Task: estimate the ML-PBEsol result for TiZnPd₄Rh₃ [Amm2].
Answer: bulk elastic modulus 217 GPa

Q: What does ML-r2SCAN with HSE06 band edges give for the NbRh/ZnO (0001) interface (remark: this method failed a lab check)?
A: The n-type barrier height is -0.55 eV.

Q: What does ML-HSE06 give for Ru₃S₅F₂ [P2₁]?
A: The high-frequency dielectric constant is 9.8.

Task: estimate the ML-r2SCAN+rVV10 result for KSeH [P2₁/m].
Answer: average electron effective mass 0.37 m₀